Just to confirm, the room-temperature ML-estimated second-order elastic constant C33 of Au<sub>2</sub>LuB<sub>2</sub>Si is 230 GPa.